1. B₂TiO₅ (No. 62): ML-DFT (r2SCAN) (remark: without LO-TO splitting) highest Γ-point phonon frequency 1484 1/cm